Estimates, from a fitted model

# ML-estimated fundamental gap [eV]; ML-estimated formation enthalpy per atom [eV/atom]; ML-estimated mean atomic volume [Å³]
CrSeBr7 = 1.72 -0.52 31.3
Sb0.08Bi0.92TeBr = 0.63 -0.43 34.0
Ca4.75Rh0.25Sb3 = 1.07 -1.08 29.9
C0.97N0.03 (Ia-3) = 2.25 0.05 8.61
Tl2TeS2 (Cmc21) = 1.24 -0.23 28.1
SnHf0.8Ti0.2Se3 = 0.84 -1.02 25.5
KAsF1.2Cl4.8 = 3.22 -1.28 26.2
Si6H2Pb3O14F4 = 4.94 -2.60 12.42
Ge0.98Si0.02 = 0.74 -0.03 22.7
Fe2O2.94F0.06 = 2.20 -1.72 10.15
CsRbO = 1.96 -1.21 28.8
CdIn0.75Bi0.25PS = 1.33 -0.46 25.1
VNb6Ta3O25 = 3.22 -2.84 14.85
La2Be2SiO7 = 6.50 -3.52 11.79
PTe = 1.15 0.02 26.3
AgPtO3 = 0.91 -0.37 12.07
CuC2N4H8Br2 = 2.89 -0.20 11.57
Ba2CoPO6 = 2.30 -2.72 14.27
Rb2NaScAlI9 = 2.86 -1.35 42.0
Zn0.99Mg0.01Fe2O4 = 1.91 -1.76 10.64
VBi(SO4)2 (P21/c) = 2.27 -1.65 13.05
CsSbGe4O10 = 4.09 -1.89 15.62
SrLi2GeO4 = 5.73 -2.54 11.79
Sb0.96P0.04Cl5 = 2.86 -0.75 31.2